The (1 0 3) surface plane of Na<sub>2</sub>HgSiO<sub>4</sub> (No. 121) was studied in ML-r2SCAN meta-GGA, where its ionization potential equals 5.23 eV.
KGd3O4Br2 (P4/mmm) was studied in ML-r²SCAN and r²SCAN+rVV10, where its electronic permittivity equals 3.68.
Within ML-r²SCAN+rVV10, the (2 0 -1) surface plane of Na<sub>5</sub>EuTaP<sub>4</sub> (No. 9) is found to have an ionization potential of 2.05 eV.
Within ML-r2SCAN meta-GGA, the (1 0 0) surface plane of Eu<sub>3</sub>In<sub>6</sub>Ir<sub>2</sub>Pt (No. 119) is found to have a work function of 3.70 eV.
The (1 0 1) surface plane of Rh<sub>5</sub>IrPd<sub>2</sub> (No. 139) was studied in ML-r2SCAN meta-GGA, where its surface energy equals 2.36 J/m2.
Within ML-r²SCAN+rVV10, Li<sub>8</sub>P<sub>2</sub>S (No. 71) is found to have a mean linear thermal expansion at 300 K of 27.2 ppm/K.
The (0001) surface of La2Ni2Te (P-6m2) was studied in an ML model of the study of adsorption in HSE06 (starting from r²SCAN's structures), where its adsorption energy of CO by HSE06 equals -1.55 eV.
Li<sub>Sr</sub> in Sr<sub>2</sub>GaGeN (No. 11) was studied in ML-r²SCAN with HSE06 band edges (remark: further charges may be stable), where its transition level above valence band (0/-1) equals 0.00 eV.
the Al (001)/LiNbO<sub>3</sub> (11−20) interface was studied in ML-r²SCAN+rVV10 (remark: this method failed a lab check), where its work of separation equals 1.15 J/m².
Within ML-r2SCAN meta-GGA, TiAlLa3O7 (P63) is found to have a hole mass of 2.39 m_e.
Within ML-r2SCAN meta-GGA, Ni<sub>4</sub>Pd<sub>5</sub>Cu (No. 83) is found to have a predicted band gap of 0.00 eV.
N<sub>O</sub> in AgSO<sub>3</sub>F (silver fluorosulfonate) (No. 4) was studied in ML-r²SCAN with HSE06 band edges (remark: further charges may be stable), where its transition level above valence band (0/-1) equals 2.09 eV.
the AuSn/GaN (10-10) interface was studied in ML-r2SCAN meta-GGA, where its interface energy equals 1.34 J/m².
Ca<sub>3</sub>Nb<sub>2</sub>O<sub>8</sub> (No. 166) was studied in ML-r2SCAN meta-GGA, where its hole mass equals 2.60 m_e.
crystalline AgTi on amorphous Al2O3 with 4.5 O/nm² between them was studied in ML-r2SCAN meta-GGA (remark: a learned potential made the glass; this method failed a lab check), where its effective work function equals 3.98 eV.
A neutral Ti vacancy in Ti4VGe3 (P-31m) (Ti-rich) was studied in ML-r2SCAN meta-GGA, where its formation energy equals 2.46 eV.
Within ML-r2SCAN meta-GGA, AuGeNbO<sub>5</sub> (No. 29) (T/K = 300) is found to have an isotopically pure lattice thermal conductivity of 2.24 W/(m K).
TaNbCuMoO7 (P21) (at 300 K) was studied in ML-r²SCAN+U, where its isotopically pure lattice thermal conductivity equals 3.06 W/(m K).
Within ML-r2SCAN meta-GGA, the (1 3 2) surface plane of Y<sub>3</sub>IrO (No. 63) is found to have a work function of 3.10 eV.
The (1 3 1) surface plane of KEr<sub>3</sub>Te<sub>2</sub> (No. 12) was studied in ML-r²SCAN+rVV10, where its work function equals 2.89 eV.
Within an ML model of a dielectric-dependent hybrid with spin–orbit coupling, a NaSb<sub>0.5</sub>Ta<sub>0.5</sub>O<sub>3</sub>/NaSb<sub>0.75</sub>Ta<sub>0.25</sub>O<sub>3</sub> heterostructure on K<sub>0.5</sub>Ag<sub>0.5</sub>NbO<sub>3</sub>(001) (remark: this method failed a lab check) is found to have a hole barrier from the first layer into the second of 0.02 eV.
Within ML-r²SCAN+rVV10, the (01-14) surface plane of Sc<sub>3</sub>SiB<sub>5</sub> (No. 164) is found to have a work function of 3.78 eV.
Within ML-RPBE, the (1 1 1) surface plane of W<sub>4</sub>PdZrGa<sub>10</sub> (No. 71) is found to have an adsorption energy of H by RPBE of -0.45 eV.
Within ML-r²SCAN+D3, a-Ga<sub>0.06</sub>Ge<sub>0.04</sub>Si<sub>0.38</sub>Se<sub>0.19</sub>S<sub>0.33</sub> (remark: a learned potential made the glass) is found to have a formation energy of -0.37 eV/atom.
the ZrN/Si (100) interface was studied in ML-r2SCAN meta-GGA, where its interface energy equals 1.67 J/m².
Within ML-r²SCAN+rVV10, the RuAl (110)/ZnF<sub>2</sub> (110) interface (remark: this method failed a lab check) is found to have a work of separation of 0.82 J/m².
NiPd<sub>5</sub>Al<sub>6</sub> (No. 71) was studied in ML-r2SCAN meta-GGA, where its bulk modulus equals 171 GPa.
Within ML-HSE06 hybrid DFT, LuScTa<sub>2</sub>O<sub>8</sub> (No. 3) is found to have a predicted band gap of 5.78 eV.
Within ML-r²SCAN+rVV10, amorphous Sb17Se60S23 (remark: a learned potential made the glass) is found to have a Young's modulus of 14.4 GPa.
monolayer PdS2 on TiC(100) was studied in ML-r²SCAN+rVV10 with HSE06 band edges (remark: this method failed a lab check), where its electron barrier equals 0.59 eV.
Within ML-r²SCAN+rVV10 with HSE06 band edges, the Ta (110)/Mg-ended KMgF<sub>3</sub> (001) interface is found to have an electron barrier of 3.54 eV.
Within ML-r2SCAN meta-GGA, the (0 1 0) surface plane of GaTiN (No. 64) is found to have a work function of 4.16 eV.